1. bilayer of VI₃: ML-r2SCAN+rVV10 (remark: this method failed a lab check) work of separation 0.21 J/m^2